Estimated by a model fitted to DFT

According to ML-predicted HSE06, one Be atom in place of a host La atom and substitutional Ge on the La site side by side in hexagonal La2O3 has a complex binding energy with E_F at the conduction band's bottom of -0.25 eV.
At the ML-predicted HSE06 level, a nearest-neighbor pair of Ga replacing an In atom and a C_In substitution in zinc-blende InP shows a binding energy for C_In(-1) + Ga_In(0) → C_In–Ga_In(-1) of 0.01 eV.
According to ML-predicted HSE06, S occupying one As site adjacent to F at a site normally held by As in zinc-blende GaAs has a binding energy (positive if they attract) (between neutral defects) of 0.55 eV.
At the surrogate HSE06 level, interstitial Cu next to interstitial O in corundum (Al2O3) shows a binding energy with the Fermi level at the conduction band's bottom of 0.17 eV.
According to surrogate HSE06, substitutional Sr on the Hf site paired with the Se-on-O substitution at nearest-neighbour distance in monoclinic HfO2 has a fixed-charge binding energy (q = +4) of 3.29 eV.
According to estimated HSE06, the nearest-neighbour pair of Sn occupying one Si site and a single Cl interstitial in hafnon, HfSiO4 has a binding energy (positive if they attract) (Fermi level at the valence band's top) of 0.23 eV.
According to ML-predicted HSE06, the Au_C-Be_Si pair in 4H-SiC has a Fermi-level-dependent binding energy at the valence band's top of 2.99 eV.
At the ML-predicted HSE06 level, the Si_C-F_i complex in cubic diamond (C) shows a reaction energy gain for Si_C(0) + F_i(-1) + h⁺ → Si_C–F_i(0) of 0.55 eV.
At the ML-predicted HSE06 level, the first-neighbour pair formed by O at a site normally held by S and C on the Mo sublattice in bulk 2H-MoS2 shows a complex binding energy for total charge -2 of 0.22 eV.
At the ML-predicted HSE06 level, La on Ga's site next to interstitial Ga in wurtzite GaN shows a binding energy of the pair in charge state +1 of 0.46 eV.
According to estimated HSE06, B substituting for Ge paired with Re on the Si site in SiGe, ordered as zinc blende (the real alloy is random) has a Fermi-level-dependent binding energy at the conduction band's bottom of 0.11 eV.
At the ML-estimated HSE06 level, the Ni_Ge-Zr_Ge pair in α-quartz GeO2 shows a pair binding energy for a Fermi level at the host's own trapped hole's level of 0.36 eV.